Estimates from a network trained on simulations for possibly hypothetical materials.

When a-ZrO2 covered by NiSi is calculated with ML-DFT-r2SCAN (remark: a learned potential made the glass; this method failed a lab check), the effective work function is 4.08 eV.
We ran ML-DFT-r2SCAN on a-SiO2 covered by HfY (remark: a learned potential made the glass; this method failed a lab check) and found that its effective work function is 3.21 eV.
We ran ML-DFT-r2SCAN on a-HfO2 covered by Bi3Co, interfacial oxygen 7 nm⁻² (remark: a learned potential made the glass; this method failed a lab check) and found that its effective work function is 5.00 eV.
When a-Al2O3 covered by TiMo is calculated with ML-DFT-r2SCAN (remark: a learned potential made the glass; this method failed a lab check), the effective work function is 3.80 eV.